Estimated by a model fitted to DFT

Formula	Space group	System	Theory	Remark	Result
InP	-	carbon–gallium complex (C(In)–Ga(P))	ML-predicted HSE06	shallow levels aren't counted	E(2+/+) - E_VBM 0.34 eV
4H-SiC	P63mc	Ag on C's site next to F on C's site	surrogate HSE06	-	binding energy E_b (Ag(C) (q = 0) + F(C) (q = +3) → (Ag(C)–F(C)) (q = +3), positive means attraction) 1.49 eV
molybdenite (MoS2)	No. 194	gallium–tantalum complex (Ga(Mo)–Ta(Mo))	estimated HSE06	shallow levels aren't counted	E(2-/3-) - E_VBM 0.97 eV
rutile GeO2	-	interstitial chromium (Cr(i)) diffusion, q = +2	ML-estimated r²SCAN	-	migration barrier 0.95 eV